Estimated by a model fitted to DFT

surrogate r2SCAN predicts that Be(i) in charge state +2 in LiTaO3 (rhombohedral) has a long-range migration barrier of 1.22 eV.

ML-estimated r2SCAN predicts that interstitially diffusing S in charge state 0 in Hf0.5Zr0.5O2 in hafnia's polar orthorhombic form, with Hf and Zr in alternate (001) planes has a kinetic barrier to long-range diffusion of 0.87 eV.

ML-estimated r2SCAN predicts that Re on interstitial sites, q = +3 in tetragonal SrTiO3 has an activation energy for migration of 1.96 eV.

surrogate r2SCAN gives interstitially diffusing Re, q = +1 in WSe2 (bulk 2H) a rate-limiting migration barrier of 1.46 eV.

ML-predicted r2SCAN predicts that diffusing Ru interstitials in the +1 charge state in In2O3 (bixbyite) has a rate-limiting migration barrier of 1.34 eV.

surrogate r2SCAN predicts that Ru on interstitial sites, q = +1 in TiO2 (P42/mnm) (rutile) has a migration barrier of 1.6 eV.

ML-predicted r2SCAN gives Cl_Cu with a neighbouring V_Cu in Cu (Fm-3m) (fcc) a migration barrier of 0.71 eV.

estimated r2SCAN predicts that the interstitial Br atom carrying total charge +3 in α-Al2O3 has a hopping barrier for long-range diffusion of 2.66 eV.

estimated HSE06 gives Mn_int(+2) in cuprite Cu2O a migration barrier of 0.43 eV.

estimated HSE06 gives the As_O-V_O pair with charge -1 in Y2O3 (bixbyite) an energy barrier for diffusion (excluding formation) of 3.12 eV.

surrogate r2SCAN gives Zr-site Ca with an adjacent Zr vacancy in the -6 charge state in tetragonal ZrO2 a migration barrier of 2.98 eV.

estimated r2SCAN gives Li_Si bound to a nearest-neighbour Si vacancy in the +1 charge state in Si (diamond-cubic) a diffusion barrier of 1.3 eV.

surrogate HSE06 gives Co migration by the interstitial mechanism in ZnSe (F-43m) (zinc-blende, charge +2) a migration energy of 0.45 eV.

surrogate r2SCAN gives interstitial Ni carrying total charge 0 in InP (zinc-blende) a hopping barrier for long-range diffusion of 0.74 eV.

ML-predicted r2SCAN predicts that C_i with charge -1 in zinc-blende ZnTe has a migration barrier of 0.6 eV.

estimated HSE06 gives P_O–V_O pair, q = +1 in rock-salt MgO an energy barrier for diffusion (excluding formation) of 3.09 eV.

estimated r2SCAN predicts that interstitially diffusing Mn [+2] in LaAlO3 (rhombohedral) has a migration energy of 1.64 eV.

ML-estimated r2SCAN gives the -2 state of the Re_Ca–V_Ca complex in CaF2 (fluorite-type) a long-range migration barrier of 2.45 eV.

ML-r2SCAN gives vacancy-mediated carbon diffusion in Sc2O3 (Ia-3) (bixbyite, on O's site, paired with a vacancy of O, charge -2) a migration barrier of 2.98 eV.

ML-HSE06 predicts that Cd_C bound to a nearest-neighbour C vacancy in the +2 charge state in 4H-SiC has a diffusion barrier of 4.73 eV.

estimated r2SCAN gives the -1 state of Au(i) in GaP (F-43m) (zinc-blende) a migration enthalpy of 0.68 eV.

ML-estimated HSE06 gives Cr_i carrying total charge +2 in BN (P63/mmc) (hexagonal) a long-range migration barrier of 0.47 eV.

ML-predicted HSE06 predicts that vacancy-mediated bromine diffusion in GeO2 (P3121) (α-quartz, on O's site, paired with a vacancy of O, charge +3) has a rate-limiting migration barrier of 2.79 eV.

ML-estimated r2SCAN gives interstitial Lu, q = +1 in zinc-blende ZnS an activation energy for migration of 1.17 eV.

ML-estimated r2SCAN predicts that As migration by the interstitial mechanism in ZrSiO4 (I41/amd) (zircon-type, charge +3) has a kinetic barrier to long-range diffusion of 1.34 eV.

surrogate r2SCAN gives the +3 state of diffusing La interstitials in WS2 (P63/mmc) (bulk 2H) a diffusion barrier of 1.52 eV.

estimated r2SCAN gives Co(i) in the +1 charge state in AlAs (zinc-blende) a migration enthalpy of 0.6 eV.

ML-predicted r2SCAN predicts that tin hopping via vacancies in Au (Fm-3m) (fcc, on Au's site, paired with a vacancy of Au) has a migration energy of 0.53 eV.

surrogate r2SCAN gives diffusing Br interstitials, q = +1 in garnet Y3Al5O12 a hopping barrier for long-range diffusion of 1.09 eV.

ML-predicted r2SCAN predicts that Sb_Al–V_Al pair in charge state -1 in wurtzite AlN has a migration barrier of 2.96 eV.

estimated r2SCAN predicts that diffusing Nb interstitials carrying total charge 0 in YF3 (orthorhombic) has a kinetic barrier to long-range diffusion of 1.05 eV.

ML-HSE06 gives interstitial selenium diffusion in Si2N2O (Cmc21) (orthorhombic, charge +2) a migration enthalpy of 0.94 eV.